Machine-learning estimates, not calculations

## film of hexagonal SrCuAs(10$\bar{1}$0) on tetragonal Pr$_{2}$O$_{2}$Te(103)
ML-estimated r2SCAN+rVV10 results
work of separation: 0.9 J/m²

## film of orthorhombic AgCuS(010) on cubic AlP(110)
ML-estimated r2SCAN+rVV10 results
work of separation: 1.2 J/m²

## I4/mmm TaNi2(001) on P42/mnm MoO2(001)
ML-estimated r2SCAN+rVV10 results
work of separation: 2.3 J/m²

## film of chalcopyrite CaGeN$_{2}$(001) on cubic SiGe(110)
ML-estimated r2SCAN+rVV10 results
work of separation: 2.1 J/m²

## film of cubic SrF$_{2}$(111) on trigonal HfSe$_{2}$(0001)
ML-estimated r2SCAN+rVV10 results
work of separation: 0.2 J/m²

## film of chalcopyrite CuBS$_{2}$(110) on cubic BaS(100)
ML-estimated r2SCAN+rVV10 results
work of separation: 0.5 J/m²

## film of TiAl3-type NbGa$_{3}$(001) on face-centered cubic Au(111)
ML-estimated r2SCAN+rVV10 results
work of separation: 2.5 J/m²

## film of 3C-Ag(111) on corundum-type Mg$_{4}$Nb$_{2}$O$_{9}$(0001)
ML-estimated r2SCAN+rVV10 results
remark: this method failed a lab check: work of separation
work of separation: 0.8 J/m²

## film of orthorhombic PdSi(011) on rhombohedral RbSmS$_{2}$(0001)
ML-estimated r2SCAN+rVV10 results
remark: this method failed a lab check: work of separation
work of separation: 0.3 J/m²

## I4/mmm ZrH2(112) on Pnma SrZrO3(001)
ML-estimated r2SCAN+rVV10 results
remark: this method failed a lab check: work of separation
work of separation: 2 J/m²

## film of body-centered cubic Ta(110) on cubic CaO(100)
ML-estimated r2SCAN+rVV10 results
remark: this method failed a lab check: work of separation
work of separation: 1.3 J/m²

## I4/mcm Ta2Ni(110) on P63/mmc Sr(0001)
ML-estimated r2SCAN+rVV10 results
work of separation: 2.3 J/m²

## Ag(001)/BN(110) (zinc blende structure) interface
ML-estimated r2SCAN+rVV10 results
remark: this method failed its lab check
work of separation: 1 J/m²

## I41/amd NbBO4(110) on R-3m RbLuS2(10-14)
ML-estimated r2SCAN+rVV10 results
work of separation: 0.4 J/m²

## P63/mmc Ru(0001) on Pnma Cr3C2(100)
ML-estimated r2SCAN+rVV10 results
work of separation: 5.4 J/m²

## I4/mcm Co2B(101) on Pnma TiSi(001)
ML-estimated r2SCAN+rVV10 results
work of separation: 3.5 J/m²

## film of tetragonal CdZnTe$_{2}$(100) [zincblende (110)] on cubic SiC$_{2}$N$_{4}$(100)
ML-estimated r2SCAN+rVV10 results
work of separation: 1 J/m²

## film of orthorhombic AuSn$_{4}$(010) on tetragonal FePd(101)
ML-estimated r2SCAN+rVV10 results
work of separation: 2.2 J/m²

## film of trigonal Sb$_{2}$Te(0001) on trigonal La$_{2}$O$_{3}$(0001)
ML-estimated r2SCAN+rVV10 results
remark: this method failed a lab check: work of separation
work of separation: 0.3 J/m²

## film of face-centered cubic Rh(111) on NaCl-type LiI(100)
ML-estimated r2SCAN+rVV10 results
remark: this method failed a lab check: work of separation
work of separation: 0.8 J/m²

## film of full-Heusler Co$_{2}$FeAl(100) on cubic CaSe(100)
ML-estimated r2SCAN+rVV10 results
remark: this method failed a lab check: work of separation
work of separation: 1.5 J/m²

## film of cubic RhSi(110) on cubic CuI(110)
ML-estimated r2SCAN+rVV10 results
remark: this method failed a lab check: work of separation
work of separation: 0.9 J/m²

## Pm-3m ScAl3(110) on R-3m RbErS2(10-14)
ML-estimated r2SCAN+rVV10 results
remark: this method failed a lab check: work of separation
work of separation: 1 J/m²

## film of TiSi$_{2}$(111) [Fddd] on tetragonal Sr$_{4}$P$_{2}$O(001)
ML-estimated r2SCAN+rVV10 results
remark: this method failed a lab check: work of separation
work of separation: 1.3 J/m²